Machine-learning estimates, not calculations

- Fd-3m HfMo2(100) on P6222 NbSi2(10-11): ML-r2SCAN+rVV10 work of separation 5.2 J/m²
- P213 RuSi(110) on Pnma SrSnO3(001): ML-r2SCAN+rVV10 work of separation 2.1 J/m²
- Sr3P4 (010) deposited on GeSe (100): ML-r2SCAN+rVV10 work of separation 0.6 J/m²
- TiGa3 (001) deposited on SiO2 (001) (I-42d): ML-r2SCAN+rVV10 (remark: this method failed a lab check: work of separation) work of separation 1.9 J/m²
- HfSi (111)/Tl (0001) interface: ML-r2SCAN+rVV10 (remark: this method has passed no lab check, and failed one on pairs that react) work of separation 1.4 J/m²
- ZnGa2O4 (111) deposited on B6P (01-12): ML-r2SCAN+rVV10 work of separation 3.1 J/m²
- P6/mmm LaCu2(0001) on P63/mmc Cr2AlC(0001): ML-r2SCAN+rVV10 work of separation 3.7 J/m²
- LiTl (110) deposited on TiAlN2 (001) [rock salt (100)]: ML-r2SCAN+rVV10 work of separation 1.3 J/m²
- Pm-3m LaPb3(110) on P4/nmm SrHCl(001): ML-r2SCAN+rVV10 (remark: this method failed a lab check: work of separation) work of separation 0.4 J/m²
- ThP (100) deposited on MnAs (10-10): ML-r2SCAN+rVV10 work of separation 1.3 J/m²
- Cr2AlC (0001) deposited on LiTa3O8 (110): ML-r2SCAN+rVV10 (remark: this method failed a lab check: work of separation) work of separation 1.9 J/m²
- Pm-3m FeNi3(100) on P3121 GeO2(10-11): ML-r2SCAN+rVV10 (remark: this method failed a lab check: work of separation) work of separation 2.2 J/m²
- Ba3SnO (100) deposited on NbGa3 (001): ML-r2SCAN+rVV10 work of separation 1.8 J/m²
- FePt (100) deposited on ZrCoBi (110): ML-r2SCAN+rVV10 (remark: this method failed a lab check: work of separation) work of separation 3 J/m²
- R-3m Ti5Al2C3(0001) on Cmcm ScGe(001): ML-r2SCAN+rVV10 work of separation 3 J/m²
- V3B4 (112) deposited on cubic SrZrO3 (100): ML-r2SCAN+rVV10 (remark: this method failed a lab check: work of separation) work of separation 1.4 J/m²